Surrogate-model predictions

Task: estimate the ML-predicted r²SCAN+rVV10 result for a hexagonal Mg(0001)/tetragonal FePd(001) stack.
Answer: work of separation 2.96 J/m²

Task: estimate the ML-predicted r²SCAN+rVV10 result for a hexagonal Nd(0001)/cubic V3Si(110) stack.
Answer: work of separation 3.36 J/m²

Q: What does ML-predicted r²SCAN+rVV10 give for a hexagonal Sc2O2S(0001)/TiO2(100) [P4_2/mnm] stack?
A: The work of separation is 1.12 J/m².

Q: What does ML-predicted r²SCAN+rVV10 give for an orthorhombic Pd2B(110)/hexagonal Ti(10-11) stack?
A: The work of separation is 4.01 J/m².

Task: estimate the ML-predicted r²SCAN+rVV10 result for a tetragonal W2B(211)/hexagonal Cr2AlC(10-10) stack.
Answer: work of separation 3.15 J/m²

Q: What does ML-predicted r²SCAN+rVV10 give for Ir(001) on MoO2(100) (tugarinovite structure) (remark: this method has passed no lab check, and failed one on pairs that react)?
A: The work of separation is 2.27 J/m².

Task: estimate the ML-predicted r²SCAN+rVV10 result for a fcc Ag(100)/rhombohedral KLuS2(10-14) stack (remark: this method failed a lab check: work of separation).
Answer: work of separation 0.65 J/m²

Task: estimate the ML-predicted r²SCAN+rVV10 result for a fcc Pt(110)/trigonal SrZn2P2(10-11) stack (remark: this method failed a lab check: work of separation).
Answer: work of separation 2.78 J/m²